Please note that all values here are machine-learned estimates of the indicated method's results, not actual calculations or measurements. Some random noise has been added.

In the surrogate HSE06 description of the nearest-neighbour pair of one Cl atom in place of a host As atom and interstitial F in zinc-blende BAs (remark: all defects neutral), the binding energy is 3.2 eV.
The short answer is that the surrogate HSE06 defect binding energy (pair and separate parts all uncharged, positive means bound) for rock-salt MgO with substitutional Cu on the Mg site sitting right next to one Zn atom in an interstitial position is 6.9 eV.
Estimated pair dissociation energy (energy needed to split the neutral pair into isolated neutral defects) for the H_Sb substitutional defect in the first coordination shell of interstitial Ta in zinc-blende GaSb (surrogate HSE06): 1.7 eV.
For one Na atom adsorbed on the sheet adjacent to an added W atom on top of the layer in monolayer WS2, surrogate HSE06 gives the binding energy (cost of moving the two defects far apart, all species neutral) as -0.1 eV.
Method: surrogate HSE06; property: neutral-pair binding energy (positive when the pair is more stable than its separate neutral parts); structure: the nearest-neighbour pair of C on the Al sublattice and interstitial Al in α-Al2O3; value: 4.5 eV.
Using surrogate HSE06, we find that the defect-defect binding energy for an extra Al atom on the monolayer next to F occupying one S site in monolayer WS2 (remark: all defects neutral) is 0.99 eV.
